Neural-network predictions (not first-principles results):

Calculations on Pd2Y5Te [I4/mcm, #140] with ML-r2SCAN yield a free-carrier plasma frequency of 2.00 eV.
Calculations on CdAu3 [I4/mmm, #139] with ML-r2SCAN yield a free-carrier plasma frequency of 8.12 eV.
Calculations on AlMg2N [Cmcm, #63] with ML-r2SCAN yield a free-carrier plasma frequency of 4.45 eV.
Calculations on Ni4Ru4Th [I4_1/acd, #142] with ML-r2SCAN yield a free-carrier plasma frequency of 2.93 eV.